Compound  Symmetry  Case  Method  Remark  Result
trigonal CaMg2As2(10-11) with an A15 Nb3Te(100) overlayer  -  -  ML-r2SCAN+rVV10 with HSE06 band edges  this method failed a lab check  Schottky barrier to the conduction band 0.59 eV
Sc4Al2O9  P2_1/c  vacancy on the aluminum sublattice  ML-HSE06  further charges may be stable  (0/-) charge transition level above the VBM 1.93 eV
ordered Ba0.5Sr1.5Ge  Pmc2_1  temperature: 300  ML-r²SCAN  -  mean κ_lat at room temperature with no phonon–isotope scattering (r2SCAN phonon BTE) 0.82 W/m·K
Sc3Ti3Mn6Rh6Se26  R3  -  ML-r²SCAN  -  K0 73 GPa
AgGeF6  P-1  -  ML-HSE06  -  high-frequency relative permittivity 2.50
W  Im-3m  dilute solid solution of nickel  ML-r²SCAN  -  enthalpy of solution from the pure element 1.28 eV
YBSe3  R-3c  -  ML-HSE06  -  predicted energy band gap 2.65 eV
VNi2Pt  I-4m2  -  ML-r²SCAN  -  K0 246 GPa